Estimated by a model fitted to DFT

formula, theory, remark, work of separation [J/m²]
Pnma Ru2Si(001) on Fm-3m Au(111), ML-predicted r2SCAN+rVV10, -, 2.71
TaN(10-10) (P-6m2)/tetragonal Cu2ZnSnSe4(100), ML-predicted r2SCAN+rVV10, this method failed a lab check: work of separation, 1.03
I-4 ZnGa2Te4(100) on Pmmm KAuO2(010), ML-predicted r2SCAN+rVV10, -, 0.26
hexagonal Pm(0001)/tetragonal VNi3(112), ML-predicted r2SCAN+rVV10, -, 3.52
cubic PbTe(110)/monoclinic Lu2Si2O7(010), ML-predicted r2SCAN+rVV10, -, 0.82
orthorhombic TlI(010)/hexagonal BaAl2O4(10-10), ML-predicted r2SCAN+rVV10, -, 0.94
cubic CuI(100)/hexagonal BeO(10-10), ML-predicted r2SCAN+rVV10, -, 0.43
hexagonal CoSn(20-21)/hexagonal WC(10-11), ML-predicted r2SCAN+rVV10, -, 3.33
orthorhombic FeAl3Si2(001)/cubic Li3NbO4(100), ML-predicted r2SCAN+rVV10, this method failed a lab check: work of separation, 1.32
hexagonal InGaO3(0001)/orthorhombic SrZnO2(100), ML-predicted r2SCAN+rVV10, -, 1.45
trigonal Ti2O(01-11)/rhombohedral KErS2(10-14), ML-predicted r2SCAN+rVV10, this method failed a lab check: work of separation, 1.29
Fd-3m LiZn(100) on Pm-3m BaNbO3(100), ML-predicted r2SCAN+rVV10, -, 1.75
HfO2(011) (Pbca)/cubic BeSe(110), ML-predicted r2SCAN+rVV10, -, 1.67
orthorhombic BaCu4S3(010)/orthorhombic AgCuS(001), ML-predicted r2SCAN+rVV10, -, 0.54
tetragonal MnGa(001)/rhombohedral KYS2(0001), ML-predicted r2SCAN+rVV10, this method failed a lab check: work of separation, 0.23
TiSi2(111) (Fddd)/orthorhombic CuSbS2(001), ML-predicted r2SCAN+rVV10, this method failed a lab check: work of separation, 0.94
tetragonal Mo5Ge3(101)/hexagonal Pd2Si(11-21), ML-predicted r2SCAN+rVV10, -, 3.46
trigonal Ag2F(10-10)/cubic ScF3(100), ML-predicted r2SCAN+rVV10, this method failed a lab check: work of separation, 1.11
Ag(001) coating on orthorhombic perovskite-structured SrSnO3(001), ML-predicted r2SCAN+rVV10, this method failed a lab check: a work of adhesion's change between two substrates, 1.18
trigonal TiTe2(0001)/monoclinic TaTe2(20-1), ML-predicted r2SCAN+rVV10, -, 0.35
Pm-3m YMg(100) on P63/mmc Ru(10-11), ML-predicted r2SCAN+rVV10, -, 3.61
hexagonal MoC(10-10)/cubic BeTe(100), ML-predicted r2SCAN+rVV10, this method failed a lab check: work of separation, 1.53
hexagonal YSi2(11-20)/tetragonal LaOF(101), ML-predicted r2SCAN+rVV10, this method failed a lab check: work of separation, 1.31
cubic CsPbBr3(110)/tetragonal Na2HgO2(001), ML-predicted r2SCAN+rVV10, -, 0.2
I4/mcm CoSn2(110) on Immm RbO(011), ML-predicted r2SCAN+rVV10, this method failed a lab check: work of separation, 0.48
cubic NdPt2(111)/hexagonal Ti(10-10), ML-predicted r2SCAN+rVV10, -, 3.92
cubic NdSb(100)/cubic V3Sb(100), ML-predicted r2SCAN+rVV10, -, 1.85
cubic Li(100)/orthorhombic RbO(011), ML-predicted r2SCAN+rVV10, this method failed a lab check: work of separation, 0.44
tetragonal FePd(001)/tetragonal BaMoO4(112), ML-predicted r2SCAN+rVV10, this method failed a lab check: work of separation, 1.32
cubic PdCu3(100)/monoclinic HfS3(001), ML-predicted r2SCAN+rVV10, this method failed a lab check: work of separation, 1.45
Y(0001) coating on rock salt-structured NaCl(110), ML-predicted r2SCAN+rVV10, this method failed a lab check: a work of adhesion's change between two substrates, 0.76
cubic Nb(100)/tetragonal ZnAl2Te4(100), ML-predicted r2SCAN+rVV10, this method failed a lab check: work of separation, 2.13